hexagonal Ca3(BO3)P in P63/mmc by ML-r2SCAN meta-GGA => linear pressure coefficient of Eg 33 meV/GPa
trigonal Sb2Pd4Se7 in P-3 by ML-r2SCAN+D4 => volume 22.3 A^3/atom
tetragonal Y2Ni2Bi in P4/mbm by ML-r2SCAN+rVV10 => 550 nm reflectance 54.4 %
trigonal Hg3C3Se in P321 by ML-r2SCAN meta-GGA => maximum thickness-shear-mode (TSM) coupling coefficient k² 0.7 %
monoclinic AlBi2P3Rh6 in C2/m by ML-r2SCAN meta-GGA => elastic stiffness constant C33 216 GPa
Sc8CoP2 in C2/m by ML-r2SCAN meta-GGA => θCW 71 K
rhombohedral Ca2Cu5Si3 in R3m by ML-r2SCAN meta-GGA => cohesive energy including spin-orbit coupling 4.06 eV per atom
orthorhombic Rb2NaInP2 in Ibam by ML-r2SCAN+rVV10 => calculated density 3.62 g/cm³
hexagonal Ba3Nd2F12 in P-6 by ML-r2SCAN shifted to the HSE06 gap => optical anisotropy Δn in the long-wavelength limit 0.0066
tetragonal ScInN2 in I-42d by ML-r2SCAN meta-GGA => max. thickness-mode k² 1.52 %
tetragonal Rb2Ag3Cl8 in P4/mmm by ML-r2SCAN+rVV10 => total DOS at the Fermi energy 0.325 per eV per atom
cubic Cs2ThCl6 in Fm-3m by ML-r2SCAN + spin-orbit coupling => valence-band spin-splitting constant 0.0000 eV Å